Please note that all values here are machine-learned estimates of the indicated method's results, not actual calculations or measurements. Some random noise has been added.

For interstitial Ni next to interstitial Pd in zinc-blende SiGe (F-43m, an ordered alloy), the pairing energy for neutral pair from neutral constituents (energy cost of separating the pair) expected from surrogate HSE06 is 0.7 eV.
Question: For the niobium interstitial added to a vacancy with two Bi on neighbouring lattice sites in elemental silicon, what is the trap binding energy (last interstitial only, all species neutral, positive if trapped) in surrogate HSE06? Answer: 1.7 eV.
The neutral-interstitial binding energy that surrogate HSE06 assigns to an extra manganese atom between lattice sites held at the vacancy-dopant cluster InV in diamond cubic silicon is 2.26 eV.
When Cr on Ge's site next to Se on Ge's site in diamond-cubic Ge (Fd-3m) is treated with surrogate HSE06, the pair binding energy (neutral defects, > 0 is attractive) is 1.77 eV.
Applied to interstitial platinum held at the BV complex in diamond cubic silicon, surrogate HSE06 gives the capture energy (drop in energy on adding one neutral interstitial to the neutral cluster) as 5.3 eV.
Result for the vacancy-dopant cluster AlCV in Si-I, surrogate HSE06 level, total binding energy (energy released on assembling the neutral cluster from isolated neutral defects): 2.2 eV.
The complex binding energy (neutral pair from neutral constituents, isolated defects minus complex) that surrogate HSE06 assigns to a defect pair of rhenium at the silicon position and silver in an interstitial position in zinc-blende Si0.5Ge0.5 (F-43m, ordered alloy) is about 1.43 eV.
The surrogate HSE06 data give the E_bind (positive = bound) for neutral defects for a V_{Ge}-Nb_{Si} pair in zinc-blende SiGe (ordered alloy structure) as about 2.3 eV.
Checked the surrogate HSE06 interstitial detachment energy (cost of moving the added interstitial far from the cluster, all species neutral) for Si-I containing chromium at an interstitial site attached to a complex of one vacancy and one B on adjoining lattice sites and got 3.7 eV.
For the vacancy-Ba pair (V_Si–Ba_Si) in zinc-blende SiGe (compositionally ordered alloy), the binding energy (positive if they attract) (between neutral defects) expected from surrogate HSE06 is 2.93 eV.
Method: surrogate HSE06; property: sequential binding energy (energy with which the preformed neutral cluster holds one further neutral interstitial); structure: the vacancy-centred In3V cluster in Ge with an extra ruthenium atom between lattice sites attached; value: about 1.7 eV.
As for nitrogen at an interstitial site held at a cluster of three Se substituted next to a vacancy in diamond-cubic Ge (Fd-3m), the interstitial binding energy (relative to the existing neutral cluster and a distant neutral interstitial, positive if bound) with surrogate HSE06 comes out at 1.44 eV.
Our surrogate HSE06 estimate of the interstitial detachment energy (cost of moving the added interstitial far from the cluster, all species neutral) for the niobium interstitial attached to the CV complex in Ge (germanium) is about 4.84 eV.
Result for a vacancy with two Be and one N on neighbouring lattice sites in diamond cubic Si (Fd-3m), surrogate HSE06 level, total complex binding energy (summed formation energies of the neutral constituents minus that of the neutral cluster): 5.03 eV.
